ML estimates for possibly hypothetical materials (not first-principles results):

We ran ML-r²SCAN on Sc2RhAu2 (I4/mmm) and found that its ΔEf is -0.88 eV/atom.